Machine-learning estimates, not calculations

formula & method & remark & work of separation [J/m²] \\
\hline
CsCl-type TbMg(100) grown on tetragonal Ba2SnO4(001) & ML-estimated r2SCAN+rVV10 & this method failed a lab check: work of separation & 1.7 \\
CrB-type NiB(110) grown on cubic TiRu(100) & ML-estimated r2SCAN+rVV10 & - & 5.4 \\